1. amorphous molybdenum-tungsten (68 at.% Mo and 32 at.% W): ML-DFT (r2SCAN) (remark: a learned potential made the glass; the modulus is about 15% above a fully relaxed glass's) Young's modulus 189 GPa
2. melt-quenched amorphous bismuth-arsenic-selenium (59 at.% Bi, 12 at.% As and 29 at.% Se): ML-r2SCAN+rVV10 (remark: a learned potential made the glass) Young's modulus 28.1 GPa
3. amorphous Co82Ta11B7: ML-DFT (r2SCAN) (remark: a learned potential made the glass; the modulus is about 15% above a fully relaxed glass's) Young's modulus 166 GPa
4. amorphous Ni95Zr5: ML-DFT (r2SCAN) (remark: a learned potential made the glass; the modulus is about 15% above a fully relaxed glass's) Young's modulus 130 GPa